According to ML-r2SCAN+U, Mn4Sb2O9 in P-3c1 has an elastic constant (C12) of 137 GPa.